Surrogate-model predictions

With ML-r2SCAN+rVV10, we obtain for P6/mmm YSi2 (10-10) deposited on Fm-3m ScAs (100) a work per unit area to separate the interface into two free surfaces of 1 J/m2.
Calculations on P63/mmc Pm(0001) on I4/m Ti5Te4(110) with ML-r2SCAN+rVV10 yield a work per unit area to separate the interface into two free surfaces of 1.7 J/m2.
Calculations on the Nb2O5 (111)–CuPd (110) interface with ML-r2SCAN+rVV10 (remark: this method failed a lab check: a work of adhesion's change between two substrates) yield a reversible work per unit area to separate the interface into two free surfaces of 1.1 J/m2.
Calculations on Fm-3m YH2(111) on Fm-3m Ni(110) with ML-r2SCAN+rVV10 yield a work per unit area to separate the interface into two free surfaces of 2.8 J/m2.
With ML-r2SCAN+rVV10, we obtain for P63/mmc C (0001) deposited on F-43m ScNiSb (110) (remark: this method failed a lab check: work of separation) a work per unit area to separate the interface into two free surfaces of 0.4 J/m2.
With ML-r2SCAN+rVV10, we obtain for Fm-3m Au (110) deposited on P42/mnm V8N (110) a work per unit area to separate the interface into two free surfaces of 4.4 J/m2.
Calculations on C2/c Pd5B2 (100) deposited on Cm ScAl3N4 (010) [wurtzite (11-20)] with ML-r2SCAN+rVV10 (remark: this method failed a lab check: work of separation) yield a work per unit area to separate the interface into two free surfaces of 2.2 J/m2.
Calculations on Pm-3m CoGa (111) deposited on C2/m CuAl (001) with ML-r2SCAN+rVV10 yield a work per unit area to separate the interface into two free surfaces of 3.8 J/m2.
With ML-r2SCAN+rVV10, we obtain for Pm-3m ScAl3 (111) deposited on P-3m1 Ni2In3 (0001) a work per unit area to separate the interface into two free surfaces of 1.8 J/m2.
Calculations on I4/mcm W5Si3 (100) deposited on P42/mnm MgTa2O6 (100) with ML-r2SCAN+rVV10 (remark: this method failed a lab check: work of separation) yield a work per unit area to separate the interface into two free surfaces of 1.5 J/m2.
Calculations on Fd-3m ZnGa2O4 (110) deposited on Pnma LaYO3 (100) with ML-r2SCAN+rVV10 yield a work per unit area to separate the interface into two free surfaces of 2.5 J/m2.
With ML-r2SCAN+rVV10, we obtain for Pnma NiSi (001) deposited on P4/mmm K2PdCl4 (111) (remark: this method failed a lab check: work of separation) a work per unit area to separate the interface into two free surfaces of 1.3 J/m2.